Predictions of a model fitted to DFT (not simulated directly)

orthorhombic Nb6W5Mn (Immm) was studied in ML-r2SCAN, where its bare plasma frequency ωpl equals 4.89 eV.
tetragonal Pb4InTe5 (I4/mmm) was studied in ML-r²SCAN+rVV10, where its bare plasma frequency ωpl equals 2.40 eV.
Within ML-r2SCAN, tetragonal NaPt4Cd8 (I4/mmm) is found to have a bare plasma frequency ωpl of 5.63 eV.
Within ML-r2SCAN, tetragonal ZrIr2GeSi (I4mm) is found to have a bare plasma frequency ωpl of 4.51 eV.
Within ML-r2SCAN, monoclinic NiCu4Zn (C2) is found to have a bare plasma frequency ωpl of 6.25 eV.
orthorhombic Ni6B2P (Immm) was studied in ML-r2SCAN, where its bare plasma frequency ωpl equals 3.41 eV.
rhombohedral KGe(PO4)2 (R-3) was studied in ML-r2SCAN, where its bare plasma frequency ωpl equals 1.05 eV.
trigonal Ag3Cr2Te8 (P-3m1) was studied in ML-r²SCAN+rVV10, where its bare plasma frequency ωpl equals 2.53 eV.
Within ML-r²SCAN+rVV10, Sr4InO (Cmcm) is found to have a bare plasma frequency ωpl of 1.85 eV.
tetragonal VGaCoAl (P-4) was studied in ML-r2SCAN, where its bare plasma frequency ωpl equals 1.70 eV.
orthorhombic Fe6RhI5 (Immm) was studied in ML-r2SCAN, where its bare plasma frequency ωpl equals 1.50 eV.
cubic Pt2TiMg (Fm-3m) was studied in ML-r2SCAN, where its bare plasma frequency ωpl equals 5.73 eV.
Within ML-r2SCAN, monoclinic NdZrO2Si2C (Cm) is found to have a bare plasma frequency ωpl of 3.16 eV.
orthorhombic TaRh4In3 (Pmmn) was studied in ML-r2SCAN, where its bare plasma frequency ωpl equals 3.38 eV.
orthorhombic La2Au2Ge3 (Cmcm) was studied in ML-r2SCAN, where its bare plasma frequency ωpl equals 2.48 eV.
Within ML-r2SCAN, monoclinic ErAl3Sc9 (C2/m) is found to have a bare plasma frequency ωpl of 1.85 eV.
Within ML-r2SCAN, SnP3 (R-3m) is found to have a bare plasma frequency ωpl of 3.62 eV.
Within ML-r2SCAN, monoclinic La12Si7Ni7Ag5 (C2/m) is found to have a bare plasma frequency ωpl of 1.84 eV.
Sr3Y9Ag4Ru8 (I-42m) was studied in ML-r2SCAN, where its bare plasma frequency ωpl equals 2.20 eV.
Pt4Cu (I4/mmm) was studied in ML-r2SCAN, where its bare plasma frequency ωpl equals 6.46 eV.
Within ML-r2SCAN, YMg2Pd (Cmcm) is found to have a bare plasma frequency ωpl of 4.01 eV.
KPr6In9Ni23 (C2) was studied in an ML model of the bands' velocities (r²SCAN, with PBEsol's spin-orbit correction), where its unscreened plasma frequency ωp from the r²SCAN functional equals 1.87 eV.
Within ML-r2SCAN, monoclinic Ga4Ni2Au3 (C2/m) is found to have a bare plasma frequency ωpl of 5.67 eV.
Within ML-r2SCAN, hexagonal Zr4InSnC2 (P-6m2) is found to have a bare plasma frequency ωpl of 3.92 eV.